Estimated by a model fitted to DFT

Fm-3m LaH2(111) on Fm-3m Mg2Ge(111); ML-r2SCAN+rVV10 (remark: this method failed a lab check: work of separation); separation work 0.93 J/m²
tetragonal Ba2ZrO4(001) on top of orthorhombic SrCaGe(001); ML-r2SCAN+rVV10; separation work 0.75 J/m²